Estimated by a model fitted to DFT

compound, method, remark, result
pyroxene-type BiGaO3(100) grown on orthorhombic TlF(100), ML-predicted r²SCAN+rVV10, -, work per unit area to separate the interface into two free surfaces 0.34 J m⁻²
tetragonal NbRu(101) grown on face-centered cubic Th(111), ML-predicted r²SCAN+rVV10, -, work per unit area to separate the interface into two free surfaces 3.4 J m⁻²
I-42d ZnGeP2(100) on Pna21 ZnGeN2(010), ML-predicted r²SCAN+rVV10, -, work per unit area to separate the interface into two free surfaces 1.95 J m⁻²
cubic ScPd3(110) grown on anti-ThCr2Si2-type Gd2BiO2(001), ML-predicted r²SCAN+rVV10, -, work per unit area to separate the interface into two free surfaces 3.18 J m⁻²
I4/mcm TiSb2(112) on Pm-3m SrTl(111), ML-predicted r²SCAN+rVV10, -, work per unit area to separate the interface into two free surfaces 1.49 J m⁻²
orthorhombic Pt3Ge2(100) grown on scheelite-type SrZnF4(112), ML-predicted r²SCAN+rVV10, this method failed a lab check: work of separation, work per unit area to separate the interface into two free surfaces 0.86 J m⁻²
rhombohedral BiAlO3(11-20) grown on cubic Mg2Ge(110), ML-predicted r²SCAN+rVV10, -, work per unit area to separate the interface into two free surfaces 1.88 J m⁻²
orthorhombic NiSi(001) grown on orthorhombic Pt2Ge3(201), ML-predicted r²SCAN+rVV10, -, work per unit area to separate the interface into two free surfaces 2.41 J m⁻²
hexagonal Ho(0001) grown on hexagonal CuS(0001), ML-predicted r²SCAN+rVV10, -, work per unit area to separate the interface into two free surfaces 4.78 J m⁻²
B2 TbZn(100) grown on orthorhombic ZrPtGe(100), ML-predicted r²SCAN+rVV10, -, work per unit area to separate the interface into two free surfaces 3.38 J m⁻²
tetragonal BaCu2O2(001) grown on defect chalcopyrite ZnIn2Se4(100), ML-predicted r²SCAN+rVV10, -, work per unit area to separate the interface into two free surfaces 0.79 J m⁻²
trigonal TiTe2(0001) grown on orthorhombic Ag2SO4(001), ML-predicted r²SCAN+rVV10, this method failed a lab check: work of separation, work per unit area to separate the interface into two free surfaces 0.4 J m⁻²
Pm-3m ScRh3(100) on P4/mbm V3B2(201), ML-predicted r²SCAN+rVV10, -, work per unit area to separate the interface into two free surfaces 5.59 J m⁻²
tetragonal TiAl3(101) grown on B1 KF(100), ML-predicted r²SCAN+rVV10, this method failed a lab check: work of separation, work per unit area to separate the interface into two free surfaces 0.53 J m⁻²
cubic TaIr3(100) grown on tetragonal CoSn2(110), ML-predicted r²SCAN+rVV10, -, work per unit area to separate the interface into two free surfaces 3.37 J m⁻²
cubic CoSi2(111) grown on cubic antiperovskite Na3OCl(100), ML-predicted r²SCAN+rVV10, this method failed a lab check: work of separation, work per unit area to separate the interface into two free surfaces 1.62 J m⁻²
tetragonal MoSi2(001) grown on hexagonal NbSi2(10-10), ML-predicted r²SCAN+rVV10, -, work per unit area to separate the interface into two free surfaces 3.17 J m⁻²
cubic RbAu(110) grown on hexagonal SrIn2P2(10-10), ML-predicted r²SCAN+rVV10, -, work per unit area to separate the interface into two free surfaces 0.51 J m⁻²
cubic Ba3SnO(110) grown on hexagonal Zr(0001), ML-predicted r²SCAN+rVV10, -, work per unit area to separate the interface into two free surfaces 1.28 J m⁻²
413 MAX phase AlTi4N3(0001) grown on tetragonal BiOF(001), ML-predicted r²SCAN+rVV10, this method failed a lab check: work of separation, work per unit area to separate the interface into two free surfaces 2.42 J m⁻²
CrSi2-type TaGe2(0001) grown on body-centered tetragonal Pa(101), ML-predicted r²SCAN+rVV10, -, work per unit area to separate the interface into two free surfaces 3.59 J m⁻²
Cu(001) bonded to ZrO2(110) (polar orthorhombic hafnia type), ML-predicted r²SCAN+rVV10, this method failed a lab check: a work of adhesion's change between two substrates, reversible work per unit area to separate the interface into two free surfaces 1.45 J m⁻²
cubic ScPd3(110) grown on tetragonal InGaSb2(100) [zincblende (110)], ML-predicted r²SCAN+rVV10, this method failed a lab check: work of separation, work per unit area to separate the interface into two free surfaces 2.3 J m⁻²
Cr(110) on CaTiO3(001) (orthorhombic perovskite structure), ML-predicted r²SCAN+rVV10, this method failed a lab check: a work of adhesion's change between two substrates, reversible work per unit area to separate the interface into two free surfaces 1.96 J m⁻²